Estimated by a model fitted to DFT

ZB InP, Cd occupying one In site paired with one Cu atom in an interstitial position at nearest-neighbour distance by surrogate HSE06 -> neutral-state association energy 1.83 eV
θ-Al2O3, vacancy on the Al site paired with a Cr_i interstitial by ML-predicted HSE06 -> binding energy evaluated at mid-gap 4.03 eV
Si (elemental silicon), defect pair of platinum at a substitutional site and vanadium at an interstitial site by surrogate hybrid DFT (HSE06) -> binding energy (positive if they attract) (Pt_Si(-1) + vanadium_i(0) → Pt_Si–vanadium_i(-1)) 1.54 eV
polar orthorhombic HfO2, Re on Hf's site next to a vacancy of O by ML-predicted HSE06 -> binding energy associated with Re_Hf(-4) + v_O(-1) → Re_Hf–v_O(-5) 1.09 eV
hexagonal La2O3, single Cd atom replacing La and an interstitial Cu atom on neighbouring sites by estimated HSE06 -> association energy for Cd_La(-3) + Cu_i(-1) → Cd_La–Cu_i(-4) 0.28 eV
wurtzite GaN, one Lu atom in place of a host Ga atom next to a single Mn atom replacing Ga by ML-HSE06 -> binding energy for all-neutral constituents 0.22 eV
4H-SiC [P63mc], B_C-In_C pair by estimated HSE06 -> binding energy (positive if they attract) (B_C(0) + In_C(+1) → B_C–In_C(+1)) 1.53 eV
germanium, extra, interstitial lithium atom paired with interstitial lithium by ML-estimated HSE06 -> binding energy of the complex formed via Li_i(+1) + Li_i(+1) + 2 e⁻ → Li_i–Li_i(0) 0 eV
monoclinic ZrO2 [P21/c], interstitial C next to interstitial vanadium (V, which isn't a vacancy) by surrogate HSE06 -> complex binding energy ((C_i-vanadium_i) (q = -1) from C_i (q = -2) + vanadium_i (q = +1), energy released on pairing) 1.85 eV
zinc-blende BAs, boron vacancy next to an oxygen interstitial by ML-HSE06 -> binding energy of the pair in charge state +1 1.56 eV
beta-Ga2O3 [C2/m], interstitial O beside an extra, interstitial Ga atom by estimated HSE06 -> defect-pair binding energy for Ga_i(+3) + O_i(-2) → Ga_i–O_i(+1) 3.6 eV
cubic ZnTe, phosphorus on the tellurium site paired with a zirconium atom occupying a zinc site by ML-HSE06 -> pair binding energy at total charge +1 0.9 eV
hexagonal BN, extra Mn atom between lattice sites paired with Sn at a site normally held by B at nearest-neighbour distance by ML-predicted HSE06 -> binding energy (positive if they attract) (Fermi level at the valence band's top) -1.6 eV
cuprite (Cu2O), nearest-neighbor pair of interstitial Li and a Cd atom occupying a Cu site by ML-estimated HSE06 -> Fermi-level-dependent binding energy at the conduction band's bottom 0.6 eV
bixbyite In2O3 [Ia-3], nearest-neighbor pair of Sr at an In site and substitutional Sn on the In sublattice by surrogate HSE06 -> binding energy associated with Sn_In(+1) + Sr_In(0) → Sn_In–Sr_In(+1) 0.24 eV
2H-AlN, one Mg atom in place of a host Al atom as a nearest neighbour of Sc at a site normally held by Al by surrogate HSE06 -> binding energy for all-neutral constituents 0.04 eV
2H-MoS2 [P63/mmc], Lu_Mo-O_i pair by ML-estimated HSE06 -> binding energy (positive if they attract) (Lu_Mo(-1) + O_i(0) → Lu_Mo–O_i(-1)) 0.3 eV
cubic CeO2, 1NN complex of Lu on the Ce sublattice with In substituting for Ce by surrogate HSE06 -> association energy for In_Ce(-1) + Lu_Ce(-1) → In_Ce–Lu_Ce(-2) 0.1 eV
zinc-blende ZnSe, one N atom in an interstitial position paired with Na at an interstitial site at nearest-neighbour distance by ML-estimated HSE06 -> binding energy (positive if they attract) (Fermi level at mid-gap) 0.83 eV
ZB GaAs, interstitial F atom directly beside Cu on the Ga sublattice by ML-estimated HSE06 -> complex binding energy with E_F at the conduction band's bottom -0.59 eV
sinoite (Si2N2O), In substituting for Si beside C substituting for N by ML-HSE06 -> binding energy (attraction positive) for C_N(+1) + In_Si(0) → C_N–In_Si(+1) 1.03 eV
diamond (C), H on the C sublattice immediately neighbouring a single B atom replacing C by ML-estimated HSE06 -> charge-conserving binding energy for B_C(-1) + H_C(-1) + h⁺ → B_C–H_C(-1) 1.16 eV